None of the values below was calculated or measured; each is a machine-learned estimate of what the named method would yield. Some random noise has been added.

Modelling the Ga–Pd complex (Ga_Si–Pd_Si) in zinc-blende SiGe (ordered arrangement of the alloy atoms) with ML-estimated hybrid DFT (HSE06), one finds that the complex binding energy for neutral defects (> 0 is attractive) is 0.5 eV.
When Zr at an interstitial site bound to a vacancy decorated with three Sb on adjacent substitutional sites in Ge is treated with ML-estimated hybrid DFT (HSE06), the interstitial trapping energy (energy before capture minus energy after, neutral charge states throughout) is 1.8 eV.
The predicted relaxed work of adhesion for an interface holding 5.4 F atoms per square nanometre between Pt(001) and WO3(010) (remark: this method failed a lab check: a work of adhesion's change between two substrates), using ML-estimated r2SCAN+rVV10, is 0.98 J/m².
According to ML-estimated r2SCAN+rVV10, the impurity-modified work of separation for Sn(100) on VN(001) with O at a coverage of 3/4 ML where the two meet (remark: this method has passed no lab check, and failed one on pairs that react) equals 1.39 J/m².
Question: For Sn(100) on ZrSiO4(101) with O at 1.05 monolayer coverage where the two meet (remark: not checked against measurements), what is the work of separation (relaxed separated slabs minus the joined interface, per unit area, with the impurity on its preferred side) in ML-estimated DFT (r2SCAN)? Answer: 1.0 J/m².
